The neutral Va(U) defect in UNiSbAs (space group Pm) (U-rich) was studied in ML-DFT (r2SCAN), where its unrelaxed formation energy equals 3.56 eV. Within ML-r2SCAN+rVV10, the neutral Va(Ag) defect in calcium silver telluride (CaAg2Te2) (space group Pnna) (Ag-rich) is found to have a unrelaxed formation energy of 0.61 eV. The neutral Va(Sr) defect in strontium magnesium silicide (SrMgSi) (space group P4/nmm) (Sr-rich) was studied in ML-DFT (r2SCAN), where its unrelaxed formation energy equals 2.94 eV. The neutral Va(Cd) defect in ordered Zn0.25Cd0.75Te (space group P-43m) (Cd-rich) was studied in ML-r2SCAN+rVV10, where its unrelaxed formation energy equals 3.16 eV. The neutral Va(Cu) defect in Nb3Cu intermetallic (space group Pm-3n) (Cu-rich) was studied in ML-DFT (r2SCAN), where its unrelaxed formation energy equals 2.49 eV. Within ML-DFT (r2SCAN), the neutral Va(Ta) defect in Ta2(NO4)3 (space group Cm) (Ta-rich) is found to have a unrelaxed formation energy of 20.4 eV. Within ML-DFT (r2SCAN), the neutral Va(Ca) defect in CaPt2ZnSn intermetallic (space group I-4m2) (Ca-rich) is found to have a unrelaxed formation energy of 3.61 eV. The neutral Va(Y) defect in Sc3RhY3 intermetallic (space group C2/m) (Y-rich) was studied in ML-DFT (r2SCAN), where its unrelaxed formation energy equals 2.28 eV. Within ML-DFT (r2SCAN), a neutral Ho vacancy in SrYO(HoO3) (space group Pnma) (Ho-rich) is found to have a unrelaxed formation energy of 15.9 eV. The neutral Va(Ag) defect in Ag2MgGeS4 (space group I-4) (Ag-rich) was studied in ML-DFT (r2SCAN), where its unrelaxed formation energy equals 1.37 eV. Within ML-DFT (r2SCAN), the neutral Va(Sc) defect in scandium aluminum silicide (Sc3Al2Si3) (space group Cmcm) (Sc-rich) is found to have a unrelaxed formation energy of 3.04 eV. The neutral Va(O) defect in TlAsO4 (thallium(III) arsenate) (space group I4_1/amd) (O-rich) was studied in ML-DFT (r2SCAN), where its unrelaxed formation energy equals 2.47 eV. The neutral Va(Ir) defect in TaVGaIr2Pd (space group R-3) (Ir-rich) was studied in ML-DFT (r2SCAN), where its unrelaxed formation energy equals 2.53 eV. The neutral Va(Sn) defect in MgPt4Sn intermetallic (space group F-43m) (Sn-rich) was studied in ML-DFT (r2SCAN), where its unrelaxed formation energy equals 1.63 eV. The neutral Va(Sn) defect in Rh2Sn intermetallic (space group Pnma) (Sn-rich) was studied in ML-DFT (r2SCAN), where its unrelaxed formation energy equals 3.78 eV. The neutral Va(Ni) defect in zinc nickel phosphide (ZnNiP) (space group F-43m) (Ni-rich) was studied in ML-DFT (r2SCAN), where its unrelaxed formation energy equals 0.77 eV. Within ML-DFT (r2SCAN), the neutral Va(Rh) defect in rhodium ruthenium germanide (RhRuGe) (space group P-62m) (Rh-rich) is found to have a unrelaxed formation energy of 1.33 eV. The neutral Va(S) defect in ordered Hg0.8Zn0.2S (space group R3m) (S-rich) was studied in ML-DFT (r2SCAN), where its unrelaxed formation energy equals 2.05 eV. The neutral Va(Ca) defect in calcium titanium nitride (Ca5Ti2N6) (space group C2/m) (Ca-rich) was studied in ML-DFT (r2SCAN), where its unrelaxed formation energy equals 6.6 eV. Within ML-DFT (r2SCAN), the neutral Va(Sr) defect in strontium palladium phosphide (SrPdP3) (space group I4mm) (Sr-rich) is found to have a unrelaxed formation energy of 4.05 eV. The neutral Va(Co) defect in Fe3Co intermetallic (space group Fm-3m) (Co-rich) was studied in ML-DFT (r2SCAN), where its unrelaxed formation energy equals 2.90 eV. Within ML-DFT (r2SCAN), a neutral W vacancy in W2SnC (space group P63/mmc) (W-rich) is found to have a unrelaxed formation energy of 0.79 eV. Within ML-DFT (r2SCAN), the neutral Va(O) defect in YBiMgSiO6 (space group Pc) (O-rich) is found to have a unrelaxed formation energy of 5.4 eV. Within ML-DFT (r2SCAN), the neutral Va(Al) defect in Fe2MnAl intermetallic (space group I4mm) (Al-rich) is found to have a unrelaxed formation energy of 2.84 eV.